Estimated by a model fitted to DFT

Compound  Symmetry  System  Functional  Remark  Result
monoclinic ZrO2  P21/c  Ba on Zr's site next to Sb on Zr's site  ML-estimated HSE06  shallow levels aren't counted  thermodynamic -1/-3 level above the valence band 3.97 eV
α-quartz SiO2  -  complex of Li in place of one Si atom and a missing O atom  ML-predicted HSE06  shallow levels aren't counted  position of the -2/-3 level above the VBM 6.07 eV
beta-Si3N4  P63/m  Zr_Si-H_i complex  ML-HSE06  shallow levels aren't counted  thermodynamic charge transition level (-2/-3) from the valence band 5.54 eV
wurtzite GaN  -  nearest-neighbour pair of the H interstitial and Sr substituting for Ga  ML-predicted HSE06  shallow levels aren't counted  ε(+1/0) referenced to the valence band edge 0.21 eV
α-Al2O3  -  Nb on Al's site next to a vacancy of Al  ML-HSE06  shallow levels aren't counted  position of the -1/-2 level above the VBM 5.08 eV
diamond  -  Te_C-V_C pair  ML-estimated HSE06  shallow levels aren't counted  position of the 0/-1 level above the VBM 3.17 eV
Hf0.5Zr0.5O2 in hafnia's polar orthorhombic form, with Hf and Zr in alternate (001) planes  -  F_O-Zn_Hf complex  surrogate HSE06  shallow levels aren't counted  0/-1 charge-state transition energy above the VBM 0.96 eV
diamond cubic Si  Fd-3m  complex of Zn at a Si site and a Fe atom at an interstitial site  ML-HSE06  shallow levels aren't counted  position of the 0/-1 level above the VBM 0.63 eV
h-BN  P63/mmc  Nb_B substitution paired with Si in place of one B atom  ML-HSE06  shallow levels aren't counted  0/-1 thermodynamic level (from VBM) 3.83 eV
wurtzite BeO  P63mc  interstitial O beside Zn in place of one Be atom  ML-predicted HSE06  shallow levels aren't counted  0/-2 level relative to the VBM 5.21 eV
monoclinic HfO2  P21/c  La on the Hf site paired with a missing Hf atom  surrogate HSE06  shallow levels aren't counted  thermodynamic -1/-3 level above the valence band 2.14 eV
zinc-blende CdTe  F-43m  La substituting for Cd adjacent to an empty Te lattice site  ML-estimated HSE06  shallow levels aren't counted  (+3/+1) level measured from the valence band maximum 0.68 eV